Surrogate-model predictions for materials that may not exist (not simulated directly).

| compound | symmetry | method | spacing between the uppermost valence band and the next one of like spin [eV] |
|---|---|---|---|
| Li5CrBr4Cl4 | Cmmm, No. 65 | ML-r2SCAN+U | 0.045 |
| MgBi2Mn2O8 | Imm2, No. 44 | ML-r2SCAN+U | 0.074 |
| C36H30Br2MnO2P2 | P1, No. 1 | ML-r2SCAN+rVV10 | 0.233 |
| Cu3Zn(SH)6Cl2 | P-3m1, No. 164 | ML-r2SCAN+rVV10 | 0.010 |